SrFe₄O₇ [C2/m] by ML-r2SCAN → static dielectric constant 16.5
SbMgSiS₄ [P2₁/c] by ML-r2SCAN → static dielectric constant 15.0
SeO₃ (selenium(VI) oxide) [R3̄c] by ML-r2SCAN → static dielectric constant 23.6
Cd4BeTe5 [I-4] by ML-r2SCAN → static dielectric constant 10.5
Ba2ZnWO6 [P-3m1] by ML-r2SCAN → static dielectric constant 29.2
AlCrO₄ [I4₁/a] by ML-r2SCAN+U, with HSE06's ε∞ → static dielectric constant 19.1
NaCaICl₄ [Pnma] by ML-HSEsol → static dielectric constant 7.3
LaInTeO₆ [P3̄1c] by ML-r2SCAN → static dielectric constant 13.9
CdAsP [Ibam] by ML-r2SCAN → static dielectric constant 14.9
La(CN₂)F [P2₁/m] by ML-r2SCAN → static dielectric constant 14.3
wurtz-kesterite Li₂CoSnS₄ by ML-r2SCANh → static dielectric constant 7.1
IO₂ (diiodine tetroxide) [P2₁/c] by ML-r2SCAN and r2SCAN+rVV10 → static dielectric constant 17.0